Predictions of a model fitted to DFT for known or invented materials (not first-principles results):

Within ML-DFT-r2SCAN, La₃Pd₂N [Pnma] is found to have a predicted band gap of 0.00 eV.